Estimated by a model fitted to DFT

Compound	Theory	Work of separation [J/m²]
HfS2(0001) on top of ZnPdF6(0001)	surrogate r²SCAN+rVV10	0.29